orthorhombic ordered Mg1.5Cd1.5S3O8 in Pnma was studied in ML-r2SCAN+U, where its ΔE_f equals -1.77 eV per atom.